# ML estimates for known or invented materials

Calculations on CaLa2CoO6 (P21/c) with ML-r2SCAN+U yield a conduction-band effective mass of 9.4 m_e.
With ML-DD-RSH-CAM, we obtain for a lithium-for-strontium substitution (LiSr) in PbSr$_2$ (Fm$\bar{3}$m, #225) (remark: further charges may be stable) an ε(−/0) − E$_v$ of 0.03 eV.